# Estimates from a network trained on simulations for real and hypothetical materials

We ran ML-r2SCAN on La3YRh8 in R3m and found that its product of resistivity and electron mean free path along the most favourable axis is 18.2 ×10⁻¹⁶ Ω m².